Estimates for ideal, clean interfaces

{"formula": "YRh2 (110) [Fd-3m]/Cu3Au (110) [Pm-3m]", "xc": "ML-predicted r²SCAN+rVV10", "interface separation energy [J/m²]": 3.86}